Neural-network predictions for possibly hypothetical materials

Calculations on a neutral V_Sc center in Sc₄MgRu₅ (No. 123) (Sc-rich) with ML-DFT-r2SCAN yield a formation energy of 4.22 eV.